amorphous Si0.88Ga0.12O0.384N1.038 / ML-r2SCAN+rVV10 (remark: a learned potential made the glass) / Young's modulus: 201 GPa